At the ML-r²SCAN level, O5VRu2 [I4/mmm, #139] shows an interband ε2 (2 eV) of 8.
According to ML-r²SCAN, Zr2SrC3 [Immm, #71] has an interband ε2 (2 eV) of 10.
At the ML-r²SCAN level, Cu2Ca2SbTe [P-6m2, #187] shows an interband ε2 (2 eV) of 8.
According to ML-r²SCAN, Ta2Pd3Ca8 [Cmmm, #65] has an interband ε2 (2 eV) of 12.
At the ML-r²SCAN level, SnCu2CoGa12Al10 [P-1, #2] shows an interband ε2 (2 eV) of 37.
According to ML-r²SCAN, Pb2Co [Fm-3m, #225] has an interband ε2 (2 eV) of 26.
According to ML-r²SCAN, Co18Ga12PaBa6 [Pm, #6] has an interband ε2 (2 eV) of 18.
According to ML-r²SCAN, YBa3Sb2O9 [P-3m1, #164] has an interband ε2 (2 eV) of 0.48.